| compound | symmetry | functional | result |
|---|---|---|---|
| Co3Mg10La3Sr | Immm, no. 71 | ML-DFT-r2SCAN | net magnetic moment μ 0.002 μ_B/atom |
| Mg2Sn2As3P | P2/m | ML-r2SCAN+rVV10 and r2SCAN | wavenumber of the highest-lying longitudinal polar phonon 350 cm⁻¹ |